Surrogate-model predictions

film of SrF<sub>2</sub>(111) [Fm-3m] on ThCu<sub>2</sub>P<sub>2</sub>(0001) [P-3m1] | ML-estimated r2SCAN+rVV10 | work of separation W<sub>sep</sub> 0.79 J m-2
film of Pt<sub>3</sub>Te<sub>4</sub>(0001) [R-3m] on LaVO<sub>4</sub>(010) [P2<sub>1</sub>/c] | ML-estimated r2SCAN+rVV10 (remark: this method failed a lab check: work of separation) | work of separation W<sub>sep</sub> 0.3 J m-2
film of PrH<sub>2</sub>(110) [Fm-3m] on TaAs<sub>2</sub>(10-1) [C2/m] | ML-estimated r2SCAN+rVV10 | work of separation W<sub>sep</sub> 1.46 J m-2
film of MnPt(001) [P4/mmm] on WB<sub>2</sub>(0001) [P6<sub>3</sub>/mmc] | ML-estimated r2SCAN+rVV10 | work of separation W<sub>sep</sub> 4.66 J m-2
film of Ag(110) [Fm-3m] on LaRh<sub>2</sub>(110) [Fd-3m] | ML-estimated r2SCAN+rVV10 | work of separation W<sub>sep</sub> 2.28 J m-2
film of YH<sub>2</sub>(111) [Fm-3m] on Ba<sub>2</sub>TiO<sub>4</sub>(001) [P2<sub>1</sub>/c] | ML-estimated r2SCAN+rVV10 (remark: this method failed a lab check: work of separation) | work of separation W<sub>sep</sub> 0.68 J m-2
film of Cu(110) [Fm-3m] on K<sub>2</sub>HgO<sub>2</sub>(110) [I4/mmm] | ML-estimated r2SCAN+rVV10 (remark: this method failed a lab check: work of separation) | work of separation W<sub>sep</sub> 1.35 J m-2
Pm-3m NbO(100) on I4/mcm Hf2Ge(101) | ML-estimated r2SCAN+rVV10 | work of separation W<sub>sep</sub> 3.12 J m-2